RaCd2(VO4)2 (P1) by ML-DFT (r2SCAN) → electron effective mass m* 4 m_0
Ge13Si9Te41S37 glass (at.%) by ML-r²SCAN+D3 (remark: a learned potential made the glass) → form. energy -0.2 eV/atom
Ge(IO3)2 (P2_1) by ML-r²SCAN and HSE06 → static dielectric constant ε0 9
monolayer PbI2 on a Hf(0001) electrode by ML-r²SCAN+rVV10 → unrelaxed work of adhesion 2.6 J m⁻²